Machine-learning estimates, not calculations

ML-estimated r2SCAN predicts that vacancy-mediated yttrium diffusion in HfO2 (space group Pca21) (polar orthorhombic, on Hf's site, paired with a vacancy of Hf, charge -5) has a rate-limiting migration barrier of 2.89 eV.